Machine-learning estimates, not calculations

We ran surrogate HSE06 on a nearest-neighbor pair of Ge at an Al site and substitutional Cl on the N sublattice in wurtzite AlN (P63mc) and found that its binding energy evaluated at mid-gap is -1.44 eV.
We ran estimated HSE06 on the F_O-Sn_Al pair in α-Al2O3 and found that its binding energy associated with F_O(-1) + Sn_Al(-1) + 2 e⁻ → F_O–Sn_Al(-4) is 2.16 eV.
When Sc replacing a Mg atom paired with a Fe atom at an interstitial site in MgO (Fm-3m) is calculated with ML-estimated HSE06 (remark: shallow levels aren't counted), the (+2/+1) level measured from the valence band maximum is 4.17 eV.
When W on Zn's site next to Zr on Zn's site in zinc-blende ZnTe is calculated with ML-predicted HSE06 (remark: shallow levels aren't counted), the energy of the +2/0 transition below the conduction band bottom is 0.99 eV.
We ran surrogate HSE06 on a vacancy of Hf next to interstitial Na in HfZrO4 (Pc) (an ordered alloy) and found that its binding energy associated with v_Hf(-4) + Na_i(+1) → v_Hf–Na_i(-3) is 2.73 eV.
When the O vacancy in the first coordination shell of the C_i defect in hexagonal La2O3 is calculated with ML-predicted HSE06, the binding energy of the neutral pair is 2.93 eV.
When the 1NN complex of one Se atom in place of a host N atom with Ag substituting for Ga in hexagonal GaN is calculated with ML-estimated HSE06 (remark: shallow levels aren't counted), the location of ε(+1/0) above the valence band edge is 0.46 eV.
When interstitial Ta carrying total charge +5 in orthorhombic YF3 is calculated with estimated r2SCAN, the migration energy is 2.6 eV.
When vacancy-mediated vanadium diffusion on the niobium sublattice in bcc columbium is calculated with estimated r2SCAN, the migration barrier is 1 eV.
When I interstitial in charge state +1 in GeO2 (α-quartz) is calculated with ML-predicted HSE06, the kinetic barrier to long-range diffusion is 0.88 eV.
When Fe substituting for Si next to interstitial H in beta-Si3N4 is calculated with ML-HSE06, the pair binding energy at total charge +1 is 0.26 eV.
We ran surrogate HSE06 on the Na_Si-Se_Si pair in silicon and found that its binding energy (attraction positive) for Na_Si(-1) + Se_Si(+1) → Na_Si–Se_Si(0) is 1.95 eV.
We ran ML-predicted HSE on vanadium hopping between interstitial positions in bixbyite yttrium oxide (+3 charge state) and found that its migration barrier is 1.9 eV.
When B on C's site next to Ge on C's site in 4H-SiC (P63mc) is calculated with estimated HSE06, the binding energy (positive if they attract) (B_C(0) + Ge_C(0) → B_C–Ge_C(0)) is 0.64 eV.
We ran surrogate HSE06 on a nearest-neighbor pair of S on the As site and P in place of one Ga atom in zinc-blende GaAs (F-43m) and found that its binding energy of the complex formed via P_Ga(0) + S_As(+1) → P_Ga–S_As(+1) is 0.84 eV.
When mobile interstitial Mn, q = +1 in Si2N2O (Cmc21) (orthorhombic) is calculated with surrogate r2SCAN, the migration enthalpy is 0.31 eV.